Estimated by a model fitted to DFT

crystal, method, remark, interfacial work of separation [J/m²]
orthorhombic ScGe2(021) on a cubic NiAl(110) substrate, surrogate r²SCAN+rVV10, -, 2.42
Rh(001)/trigonal boria-type B2O3(01−11), surrogate r²SCAN+rVV10, this method failed a lab check: a work of adhesion's change between two substrates, 0.55
hexagonal Mg(0001) on a cubic K2Pt(110) substrate, surrogate r²SCAN+rVV10, this method failed a lab check: work of separation, 1.12
Pm-3m FeRh(110) on P4/nmm ZrSiSe(001), surrogate r²SCAN+rVV10, -, 1.5
cubic TiN(100) on a B2 TiRe(110) substrate, surrogate r²SCAN+rVV10, -, 3.02
monoclinic HfS3(001) on a half-Heusler HoNiSb(110) substrate, surrogate r²SCAN+rVV10, -, 1.18
rutile RuO2(100) on a half-Heusler TaRuSb(110) substrate, surrogate r²SCAN+rVV10, this method failed a lab check: work of separation, 3.41
La(001)/β-NaFeO2-type LiGaO2(010), surrogate r²SCAN+rVV10, this method failed a lab check: a work of adhesion's change between two substrates, 2.23
fcc Ag(110) on a perovskite SrBiO3(010) substrate, surrogate r²SCAN+rVV10, this method failed a lab check: work of separation, 1.31
fcc Ag(110) on a rhombohedral AgScO2(0001) substrate, surrogate r²SCAN+rVV10, this method failed a lab check: work of separation, 1.71
cubic SrMg(111) on a rock-salt PaN(111) substrate, surrogate r²SCAN+rVV10, -, 1.92
Au(111)/La-terminated X1 oxyorthosilicate-type La2SiO5(010), surrogate r²SCAN+rVV10, this method failed a lab check: a work of adhesion's change between two substrates, 0.88
P6/mmm YCu5(10-10) on Pnnm OsSb2(010), surrogate r²SCAN+rVV10, this method failed a lab check: work of separation, 2.06
Cmc21 WP2(021) on Pnma CoB(001), surrogate r²SCAN+rVV10, -, 3.21
C49 ZrSi2(021) on a tetragonal KN3(112) substrate, surrogate r²SCAN+rVV10, this method failed a lab check: work of separation, 0.43
cubic Pd3Sn(100) on a bcc W(110) substrate, surrogate r²SCAN+rVV10, -, 4.76
trigonal Co2AlSi2(0001) on a rhombohedral Bi2Te2Se(0001) substrate, surrogate r²SCAN+rVV10, this method failed a lab check: work of separation, 0.4
tetragonal Zr2Ni(110) on a tetragonal SrTiN2(001) substrate, surrogate r²SCAN+rVV10, this method failed a lab check: work of separation, 1.74
Pnma Sb2S3(100) on Cmm2 V2MoO8(010), surrogate r²SCAN+rVV10, -, 0.63
I41md NbP(101) on Pnma ZrPtGe(101), surrogate r²SCAN+rVV10, -, 3.23
C15 ScNi2(111) on a trigonal Li2CeP2(0001) substrate, surrogate r²SCAN+rVV10, this method failed a lab check: work of separation, 1.93
orthorhombic CoB(110) on an orthorhombic LaRh(010) substrate, surrogate r²SCAN+rVV10, -, 3.16
P21/m TaSe3(001) on Cmcm Al2TiO5(010), surrogate r²SCAN+rVV10, this method failed a lab check: work of separation, 0.58
fcc Ni(110) on a wurtz-stannite Cu2HgSiSe4(110) substrate, surrogate r²SCAN+rVV10, this method failed a lab check: work of separation, 2.02